Machine-learning estimates, not calculations

ML-r²SCAN+rVV10 gives I41/amd WB(001) on Fm-3m PaN(100) a work of separation of 3 J/m².

ML-r²SCAN+rVV10 predicts that a HfSe2(0001)/CuAlS2(101) stack has a work of separation of 0.2 J/m².